Machine-learning estimates, not calculations

Ni (111) deposited on B-terminated ScB2 (0001) (aluminium diboride structure) | estimated r2SCAN+rVV10 (remark: this method has passed no lab check, and failed one on pairs that react) | work of separation: 5.4 J/m2
Pm-3m SrHg(110) on Cmcm ScGe2(021) | estimated r2SCAN+rVV10 | work of separation: 1.8 J/m2
Li3NbO4 (100) covered by ErSb (100) | estimated r2SCAN+rVV10 (remark: this method failed a lab check: work of separation) | work of separation: 0.7 J/m2
Cu3Al (100) covered by PtCoO2 (0001) | estimated r2SCAN+rVV10 | work of separation: 5.3 J/m2
VH2 (111) covered by HoTl (111) | estimated r2SCAN+rVV10 | work of separation: 1.9 J/m2
W (110) deposited on MoO2 (100) (tugarinovite structure) | estimated r2SCAN+rVV10 (remark: this method has passed no lab check, and failed one on pairs that react) | work of separation: 2.8 J/m2
GdInO3 (10-10) covered by InAs (100) | estimated r2SCAN+rVV10 | work of separation: 1.3 J/m2
Na3PaF8 (110) covered by Ir2P (110) | estimated r2SCAN+rVV10 (remark: this method failed a lab check: work of separation) | work of separation: 0.4 J/m2
BaZnOS (010) covered by YB2 (10-11) | estimated r2SCAN+rVV10 (remark: this method failed a lab check: work of separation) | work of separation: 0.9 J/m2
CuPN2 (110) covered by Ba2Bi2O5 (100) | estimated r2SCAN+rVV10 | work of separation: 1.7 J/m2
Ba2SnO4 (001) covered by MgRh2O4 (100) | estimated r2SCAN+rVV10 | work of separation: 1.7 J/m2
Pt2B (0001) covered by Na (100) | estimated r2SCAN+rVV10 | work of separation: 1.9 J/m2
RbTmO2 (10-14) covered by Cu (111) | estimated r2SCAN+rVV10 (remark: this method failed a lab check: work of separation) | work of separation: 0.8 J/m2
Na2O (110) covered by WS2 (0001) | estimated r2SCAN+rVV10 | work of separation: 0.4 J/m2
Fe(110) on MgO(110) (rock salt structure) | estimated r2SCAN+rVV10 (remark: this method failed a lab check: a work of adhesion's change between two substrates) | work of separation: 2.1 J/m2
AgBr (100) covered by NbP (001) | estimated r2SCAN+rVV10 (remark: this method failed a lab check: work of separation) | work of separation: 2 J/m2
MgO2H2 (0001) covered by FeNi3 (111) | estimated r2SCAN+rVV10 (remark: this method failed a lab check: work of separation) | work of separation: 0.5 J/m2
I4/mmm TiH2(101) on I4/mmm La2O2Te(103) | estimated r2SCAN+rVV10 (remark: this method failed a lab check: work of separation) | work of separation: 0.9 J/m2
Nb5Si3 (101) covered by Pt3Si (110) | estimated r2SCAN+rVV10 | work of separation: 4.4 J/m2
Li (110) covered by δ-NbN (100) | estimated r2SCAN+rVV10 | work of separation: 1.7 J/m2
MoSe2 (0001) covered by CuAl (11-2) | estimated r2SCAN+rVV10 (remark: this method failed a lab check: work of separation) | work of separation: 0.7 J/m2
P43212 ZnP2(001) on R3m GeTe(11-20) | estimated r2SCAN+rVV10 | work of separation: 0.5 J/m2
YMg (100) covered by Fe (110) | estimated r2SCAN+rVV10 | work of separation: 3.1 J/m2
Pd7Se4 (010) covered by Os (10-11) | estimated r2SCAN+rVV10 | work of separation: 3.5 J/m2